Properties predicted by machine learning for possibly hypothetical materials (not first-principles results):

an ML model of a learned potential run on melt-quenched amorphous (SiO2)0.742(La2O3)0.201(Al2O3)0.057 finished: volumetric mass density = 3.7 g/cm3
ML-r2SCAN+rVV10 run on PdTe2/ML SnS2 finished: unrelaxed separation energy per unit area = 0.2 J m⁻²
ML-r2SCAN+rVV10 run on face-centered cubic Rh(111)/trigonal SrMg2Sb2(0001) stack (remark: this method failed a lab check) finished: W_sep = 2.2 J m⁻²
ML-r²SCAN run on In3YAl8P12 (P-1) finished: r2SCAN electronic dielectric constant = 8
ML-HSE06 run on Ag2SiSeS2 (No. 44), silicon-site phosphorus (P_Si) (remark: further charges may be stable) finished: (+/0) thermodynamic transition level above the valence band edge = 0.7 eV
ML-HSE06+SOC run on In0.3125Ga0.6875P/Al0.1875Ga0.8125As0.375P0.625 on GaAs(001) (remark: this method failed a lab check) finished: conduction-band offset (Al0.1875Ga0.8125As0.375P0.625 minus In0.3125Ga0.6875P) = -0.1 eV
ML-r²SCAN run on Si3Ta7O20 (No. 9), neutral missing oxygen atom (v_O), O-rich conditions finished: E_f = 5.6 eV
ML-r²SCAN run on Os3Au–a-ZrO2 interface (remark: a learned potential made the glass; this method failed a lab check) finished: effective metal work function = 4.6 eV
ML-r2SCAN with HSE06 band edges run on ordered Sc2Se0.5S2.5 (No. 12), hydrogen interstitial defect (H_i) (remark: further charges may be stable) finished: (+/0) thermodynamic transition level above the valence band edge = 0.9 eV
ML-r2SCAN+rVV10 run on IrO2(110)/ML arsenene finished: unrelaxed separation energy per unit area = 2.1 J m⁻²
ML-HSE06 on a learned potential's paths run on ZnZrO3 (R-3), Zn migration by the interstitial mechanism, charge: 2, path: the easiest finished: migration barrier E_m = 1.3 eV
ML-r²SCAN run on CaYZrBiTe6 (P21), (100) surface finished: E_vac − E_VBM = 5.3 eV
ML-r2SCAN+rVV10 run on melt-quenched amorphous Zr54Mg19S27 (remark: a learned potential made the glass) finished: energy of formation ΔE_f = -0.8 eV/atom
ML-r2SCAN+rVV10 run on cubic CaTe(100)/orthorhombic LaGaO3(001) stack (remark: this method failed a lab check) finished: W_sep = 0.8 J m⁻²
ML-r2SCAN+rVV10 with HSE06 band edges run on cubic Li2AgSb(100) with a cubic Bi2Sn2O7(110) overlayer finished: valence-band offset (Bi2Sn2O7 minus Li2AgSb) = -3.5 eV
ML-r²SCAN run on Ba2YInO5 (No. 36) finished: static dielectric constant κ = 17
ML-r2SCAN and r2SCAN+rVV10 run on Rb2PtSe2 (No. 71) finished: static dielectric constant κ = 8
ML-r²SCAN run on Ba4Ag7Cd (P-1) finished: bulk modulus K = 33 GPa
ML-HSE06+D3 run on Y3Ag4BiSe8 (P21) finished: formation energy = -1.1 eV/atom
ML-r²SCAN run on crystalline WYN2 on amorphous Al2O3 (remark: a learned potential made the glass; this method failed a lab check) finished: effective metal work function = 3.9 eV
ML-evGW0 run on K6MnV6O19 (No. 2) finished: estimated energy gap = 3.8 eV
ML-r²SCAN run on Pt3MgCr4 (No. 123) finished: bulk modulus K = 146 GPa
ML-r2SCAN and r2SCAN+rVV10 run on Sr4OI6 (P63mc) finished: electronic part of the relative permittivity (ε_el) = 3.9
ML-r2SCAN+rVV10 run on amorphous Ge33Te43S24 (remark: a learned potential made the glass) finished: energy of formation ΔE_f = -0.1 eV/atom
ML-r2SCAN with HSE06's shift run on melt-quenched amorphous Si0.54La0.31B0.15O1.493N0.185 (remark: a learned potential made the glass; this method failed a lab check) finished: estimated Tauc bandgap E_g = 5.6 eV
ML-r2SCAN+rVV10 run on cubic BaTe(100)/orthorhombic NbB(010) stack (remark: this method failed a lab check) finished: W_sep = 1.5 J m⁻²
ML-r2SCAN+rVV10 with HSE06 band edges run on cubic InP(100) with a cubic ZnSe(110) overlayer, lattice match 2 finished: valence-band offset (ZnSe minus InP) = -0.4 eV
ML-r²SCAN run on CdInGaGeN4 (No. 7) (remark: without LO-TO splitting) finished: ω_max(Γ) = 732 cm^-1
ML-r²SCAN run on melt-quenched amorphous (TiO2)0.56(SiO2)0.37(HfO2)0.07 (remark: a learned potential made the glass) finished: static dielectric constant ε_0 = 13
ML-r²SCAN run on V2Nb4NiAl (1 1 3) (No. 47) finished: vacuum work function = 4.2 eV
ML-HSE06 run on GeAs2S4 (No. 160) finished: estimated energy gap = 0.7 eV
ML-r2SCAN+rVV10 run on melt-quenched amorphous Zr0.58Ba0.19Lu0.13Si0.1O0.698N0.698 (remark: a learned potential made the glass) finished: modulus of elasticity in tension = 103 GPa